According to ML-r2SCAN, BaRh3C in Pm-3m has an unscreened Drude plasma energy of 4.0 eV.
According to ML-r2SCAN, Y2AuSn in P2_1/m has an unscreened Drude plasma energy of 2.8 eV.
At the ML-r2SCAN level, Pd5Rh6Si in P-6m2 shows an unscreened Drude plasma energy of 4.4 eV.
At the ML-r2SCAN level, YPt2MnNi in P4/mmm shows an unscreened Drude plasma energy of 4.0 eV.
At the ML-r2SCAN level, KAgCd in Imm2 shows an unscreened Drude plasma energy of 4.7 eV.
According to ML-r2SCAN, MnNi6Rh2 in P222_1 has an unscreened Drude plasma energy of 4.2 eV.
According to ML-r2SCAN, NdTa8N5O4 in P-42m has an unscreened Drude plasma energy of 3.4 eV.
At the ML-r2SCAN level, Mg3TaMn4Pd4Ru4 in Aea2 shows an unscreened Drude plasma energy of 2.7 eV.